Predictions of a model fitted to DFT

Within ML-r²SCAN+rVV10, Ni and Ge on each other's sites in Ni2GeTe3 [P4/mmm] (charge: 0) is found to have a swap energy ΔE_swap for two nearby atoms of 1.09 eV. orthorhombic Mn2Ge3O [C2221, no. 20] was studied in ML-DFT-r2SCAN, where its room-temperature resistivity equals 74 micro-ohm cm. Within ML-DFT-r2SCAN, Au solute in Al at 400 K is found to have a Gibbs free energy of grain boundary segregation of -0.47 eV. Within ML-r²SCAN+rVV10, orthorhombic Ba3MgNi2O6 [Cmcm, no. 63] is found to have an enthalpy of formation of -2.31 eV/atom. Within an ML model of a learned potential, (Al2O3)0.326(BaO)0.485(Ta2O5)0.189 glass is found to have a ρ_mass of 5.02 g cm⁻³. Within ML-DFT-HSE06, Si30Sb15S55 glass (remark: a learned potential made the glass) is found to have an estimated bandgap energy with band tails omitted of 2.67 eV. Within ML-DFT-r2SCAN, a (11-21) slab of hexagonal Ir2Si [P-62m, no. 189] is found to have a surface energy γ of 2.03 J m-2. monoclinic K2Hg3Si2S8 [C2, no. 5] was studied in ML-HSE06+D3, where its enthalpy of formation equals -0.75 eV/atom. Within ML-DFT-r2SCAN, AuScS2 [C2/c] is found to have an average electron effective mass of 0.50 mₑ. Within ML-r²SCAN+rVV10, W(110) on BaWO4(001) (remark: this method failed a lab check) is found to have a W_sep of 1.29 J m-2. Within an ML model of a dielectric-dependent hybrid + SOC, the junction between β-Al0.5In0.5GaO3 and β-Al1.25In0.5Ga0.25O3 on a (010) β-Al0.25Ga1.75O3 substrate (remark: this method failed a lab check) is found to have a valence band lineup (β-Al0.5In0.5GaO3 measured from β-Al1.25In0.5Ga0.25O3) of 0.36 eV. Within ML-DD-r²SCANH with spin-orbit coupling, cubic RbBaRhF6 [F-43m, no. 216] is found to have an estimated VBM–CBM gap of 7.26 eV.